Neural-network predictions for possibly hypothetical materials

MgAl3Ru3PtO16 (space group #2) by ML-r²SCAN -> heat of formation -1.8 eV/atom
Si0.40625Ge0.59375/Si0.28125Ge0.71875 on Ge(110) by ML-HSE06 + spin-orbit coupling (remark: this method failed a lab check) -> hole barrier from Si0.40625Ge0.59375 into Si0.28125Ge0.71875 -0.1 eV
cubic TiC(100)/monoclinic Ga2O3(100) interface by ML-r2SCAN+rVV10 (remark: this method failed a lab check) -> work of interfacial separation 1.4 J/m²
CsGaSnS4 (space group #13) by ML-HSE -> estimated electronic band gap 2.8 eV
a-Si13As20Se67 (at.%) by ML-r2SCAN+D3 (remark: a learned potential made the glass) -> ΔE_form -0.2 eV/atom
a-(Al2O3)0.25(SiO2)0.375(MgO)0.375 by ML-r2SCAN+rVV10 (remark: a learned potential made the glass) -> modulus of elasticity in tension 111 GPa
Sr3Ir electrode on a-SiO2 by ML-r²SCAN (remark: a learned potential made the glass; this method failed a lab check) -> effective work function 2.9 eV
TaNi9 (space group #63), (010) slab by ML-RPBE -> OH adsorption energy (RPBE) -0.2 eV
Cu2ZnGeS4 (space group #31), Zn-on-S antisite, at the allowed chemical potentials that minimize its formation energy by ML-r2SCAN+rVV10 with HSE06 band edges (remark: further charges may be stable) -> E_form (EF at midgap) 2.7 eV
Ca2LaAgPo4 (space group #10) by ML-HSE -> estimated electronic band gap 1.2 eV
Sr5As2S2 (space group #26), (110) slab, from the bulk band edges by ML-HSE -> valence band maximum below the vacuum level 3.4 eV
amorphous Ni58Si42 oxide by ML-r2SCAN+rVV10 (remark: a learned potential made the glass) -> mass per unit volume 3.7 g/cm^3
a-Ga8Si43Te36S13 (at.%) by ML-r²SCAN (remark: a learned potential made the glass) -> dielectric constant κ (static) 11
YTa6FeH4O20 (space group P-1) by ML-HSE -> estimated electronic band gap 4.0 eV
Sr2RhO5 (space group #14) by ML-r²SCAN -> mh* 11 m_0
Co2FeAl3 (space group #123) by ML-r²SCAN -> plasma frequency 3.2 eV
Cs3In2AlTe6 (space group #140) by ML-r2SCAN+rVV10 -> estimated electronic band gap 1.6 eV
Er2Ga2Si (space group #12) by ML-r²SCAN -> plasma frequency 3.3 eV
perovskite YCrO3 by ML-HSE -> estimated electronic band gap 4.4 eV
GeBi2RuO4 (space group P2221) by ML-HSE -> estimated electronic band gap 0.1 eV
bilayer Sb2SeS2 by ML-r2SCAN+rVV10 (remark: this method failed a lab check) -> interlayer separation energy 0.29 J/m²
NaCuMgF6 (space group #160), interstitial F diffusion, ion charge: -1, path: the easiest by ML-r2SCAN on a learned potential's paths -> activation energy for migration 0.4 eV
a-SiO2–Ta2O5–TiO2 (86.3 mol% SiO2, 9.3 mol% Ta2O5, 4.4 mol% TiO2) by ML-r²SCAN (remark: a learned potential made the glass) -> ΔE_form -2.9 eV/atom
CuScO2 (space group #166), H in an interstitial position by ML-DD-RSH-CAM (remark: further charges may be stable) -> ε(+/0) − Ev 1.8 eV